Estimates for ideal, clean interfaces

- P6/mmm LaZn5(10-10) on I4/mmm Ba2SnO4(001): estimated r2SCAN+rVV10 (remark: this method failed a lab check: work of separation) W<sub>sep</sub> 1.16 J/m2
- Cmcm YGe<sub>3</sub>(010) on a R-3c TeO<sub>3</sub>(01-12) substrate: estimated r2SCAN+rVV10 (remark: this method failed a lab check: work of separation) W<sub>sep</sub> 5.27 J/m2